Estimates, from a fitted model

Columns: ML-estimated highest zone-centre phonon frequency [cm-1]; ML-estimated thermal conductivity λ [W/(m K)]; ML-estimated Young's modulus [GPa]
RbSeTiN is 752 2.5 64
TaPrCa$_2$N$_4$ is 801 2.9 148
CAs is 947 70 134
Gd3Cr3Te3As2O23 is 856 2.7 137
Mo2CCl8 [Pbca] is 926 2.0 21.4
LiBrF$_6$ is 633 1.2 28.2
Fe$_5$Bi$_2$Tb$_3$O$_{15}$ is 663 2.8 178
Cs$_2$As$_3$ is 276 0.75 19.4
KAsWO$_6$ is 1042 2.4 93
LiBr0.41I0.59 is 180 0.9 31.6
SnCrCeO$_6$ is 775 4.7 164
Bi$_2$Fe$_{2.24}$Ga$_{1.76}$O$_9$ is 804 3.3 124
RhLiCs$_2$Cl$_6$ is 346 0.62 26.1
CrGaO$_3$ is 713 6.8 278
Rb2ZrBr6 is 232 0.58 18.1
Mn$_3$Li$_4$K$_6$Ge$_6$S$_{20}$ is 465 1.2 35.2